Estimates, from a fitted model

Columns: ML-estimated bulk modulus [gigapascals]; ML-estimated Young's modulus [GPa]; ML-estimated Hill shear modulus [gigapascals]; ML-estimated thermal conductivity κ [W/m·K]; ML-estimated volume per atom [Å³ per atom]
MgMn(SiN₂)₂ = 180 249 100 12.0 10.83
NaZnCl3 = 18.0 21.4 8.2 1.03 24.3
CsRh₂P₂ = 55 93 36.2 14.4 22.0
Ba₀.₉₂Ni₄Sb₀.₈Sn₁₁.₂ = 79 98 36.9 16.8 22.3
rhombohedral Al₆N (R3̄m, no. 166) = 92 129 52 12.9 16.23
rhombohedral Cr₃S₈ (R3̄, no. 148) = 61 107 44.7 4.48 17.14
Fe₃SnSm₂S₇ = 66 85 33.4 1.05 20.0
Mn₂TeO₆ = 166 211 84 9.0 10.88
cubic La₂Mn₂Se₇ (Fd3̄m, no. 227) = 59 64 25.9 1.09 24.1
CaCoAs2O7 = 78 99 39.5 2.62 12.54
NbRuO4 = 240 234 89 5.6 11.05
Fe₀.₄Mn₀.₆ = 121 194 76 13.0 12.17
Sc₂CrFeO₆ = 191 232 88 5.8 10.55
Zn₃(NO₃)₂ = 44.7 46.7 17.4 1.77 12.30
TmNiP = 125 168 65 14.3 16.25
KSrAsSe₄ = 20.5 25.7 10.2 0.94 30.1